Rough figures, taken from calculations and perturbed at random

At the approximate r2SCAN level, Ti on the Ga site paired with a Ga vacancy in charge state -2 in wurtzite GaN shows a long-range migration barrier (within the (0 0 1) plane) of 2.41 eV.

At the approximate HSE06 level, the first-neighbour pair formed by an extra H atom between lattice sites and substitutional Al on the Si site in 4H-SiC (P63mc) shows a charge-neutral pair binding energy of 3.34 eV.

At the approximate HSE06 level, a missing hafnium atom beside a Ti_Hf substitution in HfO2 (Pca21) (remark: Ti_Hf–v_Hf(-4) may not be converged; Ti_Hf–v_Hf can rearrange into a lower defect) shows a ε(-2/-4) referenced to the valence band edge of 2 eV.

At the approximate HSE06 level, a S atom occupying a Si site next to Zn in place of one Si atom in c-Si shows a complex binding energy for total charge 0 of 2.94 eV.